Rough figures, taken from calculations and perturbed at random

When a complex of magnesium at the silicon position and gallium at the silicon position (MgSi–GaSi) in quartz (silicon(IV) oxide) [P3_221] is calculated with approximate hybrid DFT (HSE06) (remark: the host may rearrange around Mg_Si(+1); a lower state of Mg_Si(+1) may be missing), the binding energy (positive if they attract) (Fermi level at the valence band's top) is 1.11 eV.
When In on Ga's site next to a vacancy of N in wurtzite GaN [P63mc] is calculated with approximate hybrid DFT (HSE06), the binding energy (positive if they attract) (In_Ga(0) + v_N(0) → In_Ga–v_N(0)) is 0.54 eV.